Estimated by a model fitted to DFT

ML-r²SCAN+rVV10 gives Sr₂Ru₃O₁₀(101̄) [C2/m] on a SmSF(001) [P4/nmm] substrate (remark: this method failed a lab check: work of separation) a work per unit area to separate the interface into two free surfaces of 1.1 J/m2. ML-r²SCAN+rVV10 predicts that ScB₁₂(100) [Fm3̄m] on a Zn₃Mo₂O₉(001) [P2₁/m] substrate (remark: this method failed a lab check: work of separation) has a work per unit area to separate the interface into two free surfaces of 1.8 J/m2.